Surrogate-model predictions

Within ML-estimated r²SCAN+rVV10, a film of L21 Co2MnSn(111) on tetragonal RbAlF4(001) (remark: this method failed a lab check: work of separation) is found to have an interfacial work of separation of 0.28 J/m2.
a film of orthorhombic Fe3C(010) on trigonal MgO2H2(0001) was studied in ML-estimated r²SCAN+rVV10 (remark: this method failed a lab check: work of separation), where its interfacial work of separation equals 0.49 J/m2.
a film of hcp Os(0001) on orthorhombic Sc2Te3(001) was studied in ML-estimated r²SCAN+rVV10 (remark: this method failed a lab check: work of separation), where its interfacial work of separation equals 1.69 J/m2.
Within ML-estimated r²SCAN+rVV10, Fd-3m MgRh2O4(110) on Pna21 BiInO3(010) is found to have an interfacial work of separation of 2.73 J/m2.
Within ML-estimated r²SCAN+rVV10, a film of tetragonal LaCuOSe(100) on cubic AlAs(110) is found to have an interfacial work of separation of 0.66 J/m2.
Within ML-estimated r²SCAN+rVV10, the HfGeO4(001)/Cd(0001) interface (remark: this method failed a lab check: a work of adhesion's change between two substrates) is found to have an interfacial work of separation of 0.5 J/m2.
Within ML-estimated r²SCAN+rVV10, P63/mmc TiSe(10-10) on Fm-3m RbCl(110) (remark: this method failed a lab check: work of separation) is found to have an interfacial work of separation of 0.31 J/m2.
Within ML-estimated r²SCAN+rVV10, a film of orthorhombic LaYO3(110) on loellingite FeAs2(010) is found to have an interfacial work of separation of 0.92 J/m2.
Cmcm ZrTe5(010) on P6/mmm LaCu2(10-11) was studied in ML-estimated r²SCAN+rVV10, where its interfacial work of separation equals 1.46 J/m2.
Pnma HfSi(210) on Ia-3 Dy2O3(110) was studied in ML-estimated r²SCAN+rVV10 (remark: this method failed a lab check: work of separation), where its interfacial work of separation equals 1.37 J/m2.
Within ML-estimated r²SCAN+rVV10, a film of tetragonal HfH2(101) on rocksaline MgMoN2(10-12) (remark: this method failed a lab check: work of separation) is found to have an interfacial work of separation of 3.04 J/m2.
Within ML-estimated r²SCAN+rVV10, a film of cubic ErSb(100) on tetragonal PtS(101) (remark: this method failed a lab check: work of separation) is found to have an interfacial work of separation of 1.37 J/m2.
a film of cubic BAs(110) on tetragonal KAlF4(001) was studied in ML-estimated r²SCAN+rVV10, where its interfacial work of separation equals 0.14 J/m2.
a film of α-W(111) on trigonal SnSe2(0001) was studied in ML-estimated r²SCAN+rVV10 (remark: this method failed a lab check: work of separation), where its interfacial work of separation equals 2.96 J/m2.
Within ML-estimated r²SCAN+rVV10, Fm-3m Ca(100) on Fd-3m YPt2(110) is found to have an interfacial work of separation of 2.84 J/m2.
Within ML-estimated r²SCAN+rVV10, a film of orthorhombic Sr3As4(110) on orthorhombic Pb2OClF(010) is found to have an interfacial work of separation of 0.8 J/m2.
a film of hexagonal Sr3GaN3(0001) on cubic BaF2(111) was studied in ML-estimated r²SCAN+rVV10, where its interfacial work of separation equals 0.86 J/m2.
a film of orthorhombic Zr3AlN(001) on orthorhombic NiSi(111) was studied in ML-estimated r²SCAN+rVV10, where its interfacial work of separation equals 4.49 J/m2.
Within ML-estimated r²SCAN+rVV10, a film of cubic AlAs(110) on tetragonal LaOF(100) is found to have an interfacial work of separation of 1.85 J/m2.
a film of cubic YPd3(111) on rhombohedral Bi3Se4(0001) was studied in ML-estimated r²SCAN+rVV10, where its interfacial work of separation equals 1.57 J/m2.
R-3m NaInSe2(11-20) on F-43m Li2AgSb(110) was studied in ML-estimated r²SCAN+rVV10, where its interfacial work of separation equals 0.82 J/m2.
Within ML-estimated r²SCAN+rVV10, a film of fcc Pt(100) on rhombohedral InSe(0001) (remark: this method failed a lab check: work of separation) is found to have an interfacial work of separation of 1.22 J/m2.
a film of WC-type ZrTe(10-10) on tetragonal InGaSb2(100) [zincblende (110)] was studied in ML-estimated r²SCAN+rVV10 (remark: this method failed a lab check: work of separation), where its interfacial work of separation equals 0.31 J/m2.
Within ML-estimated r²SCAN+rVV10, a film of bct Pa(110) on monoclinic Al2O3(100) (remark: this method failed a lab check: work of separation) is found to have an interfacial work of separation of 1.31 J/m2.